Q: What does ML-r2SCAN give for crystalline MoTiN2 on top of HfO2 (remark: a learned potential made the glass; this method failed a lab check)?
A: The effective work function (EWF) is 3.83 eV.